Estimates, from a fitted model

For each compound: ML-estimated band gap energy [eV]; ML-estimated heat of formation [eV/atom]
Ga2GeS: 1.54, -0.43
Ce0.94Eu0.06O1.925: 3.15, -3.80
Ag<sub>8</sub>Si<sub>0.02</sub>Ge<sub>0.98</sub>S<sub>6</sub>: 1.22, -0.20
K2Sm2Sb2Se8.8S0.2: 1.43, -1.12
Co0.0335Rh0.6365O2: 0.92, -0.58
hexagonal Ge<sub>3</sub>Ba<sub>4</sub>Br<sub>2</sub>S<sub>9</sub> (P6<sub>3</sub>): 2.84, -1.56
TeH2MoO6: 3.68, -1.41
LiGeGaSe<sub>4</sub>: 2.44, -0.74
orthorhombic Nd<sub>2</sub>SeO<sub>6</sub> (P2<sub>1</sub>2<sub>1</sub>2<sub>1</sub>): 4.51, -2.67
TlAl<sub>5</sub>Te<sub>8</sub>: 1.76, -0.61
YLaFe<sub>2</sub>O<sub>6</sub>: 2.05, -2.85
NaTaCl<sub>4.5</sub>Br<sub>1.5</sub>: 2.93, -1.56
Ba<sub>2</sub>YBiSe<sub>5</sub>: 1.60, -1.70
RbSbS<sub>2</sub>O<sub>8</sub>: 4.62, -1.67
Ag<sub>2</sub>ZnGeSe<sub>4</sub>: 1.61, -0.39
Ru<sub>0.7</sub>Rh<sub>0.3</sub>S<sub>1.95</sub>: 1.17, -0.65
Sr0.5Be0.5H2: 3.98, -0.42
Pb<sub>3</sub>Cd<sub>0.05</sub>Mg<sub>0.95</sub>Nb<sub>2</sub>O<sub>9</sub>: 3.47, -2.27
Rb2Mn2CoCl8: 3.85, -1.71
K<sub>2</sub>Hf<sub>7</sub>Se<sub>15</sub>: 1.29, -1.50
PCu<sub>2</sub>SnSe<sub>4</sub>: 1.42, -0.25
Ta3Br8: 0.72, -1.03
Ag<sub>2</sub>In<sub>1.94</sub>Ga<sub>0.06</sub>SiSe<sub>6</sub>: 1.76, -0.51
RbZn<sub>4</sub>Ga<sub>5</sub>Se<sub>12</sub>: 2.42, -0.87